Properties predicted by machine learning for materials that may not exist:

SrPdAl6 in P4/mmm, (110) surface
functional: ML-DFT-r2SCAN
surface energy per unit area: 1.16 J m-2

MgZn3Se4 in P-43m
functional: ML-DFT-r2SCAN
predicted energy gap: 2.10 eV

Ba2LaAg5S6 in C2/m, substitutional F on the S site (F(S)), at the allowed chemical potentials that minimize its formation energy
functional: ML-r2SCAN with HSE06 band edges
remark: further charges may be stable
formation energy for EF in the middle of the band gap: 1.61 eV

non-crystalline Si18.9Sc18.2O58.5N4.4
functional: ML-r2SCAN+rVV10
remark: a learned potential made the glass
E-modulus: 100 GPa

Ag4Li4Al8Te15Se in P1, (2-10) surface
functional: ML-DFT-r2SCAN
surface energy per unit area: 0.37 J m-2

film of fcc platinum (110) on tetragonal manganese(II) fluoride (100)
functional: ML-r2SCAN+rVV10
remark: this method failed a lab check
separation work: 0.92 J m-2

non-crystalline Si25.5Ca10.6Y6.4O30.5N27.1
functional: ML-DFT-r2SCAN
remark: a learned potential made the glass
DC dielectric constant: 11.1

La6HO in P-31c
functional: ML-DFT-r2SCAN
formation energy: -0.83 eV atom⁻¹

Ra2CoMoO6 in Fm-3m, (110) surface, from the bulk band edges
functional: ML-DFT-HSE06
valence band maximum below the vacuum level: 6.25 eV

F-43m ZnTe(111)B on P21/m HfSe3(001)
functional: ML-r2SCAN+rVV10 with HSE06 band edges
Ev(ZnTe) - Ev(HfSe3): 0.74 eV

LiNi3O2F6 in P-3m1
functional: ML-r2SCAN+U
predicted energy gap: 0.13 eV

Mg2TeS in R-3m
functional: ML-DFT-r2SCAN
formation energy: -1.24 eV atom⁻¹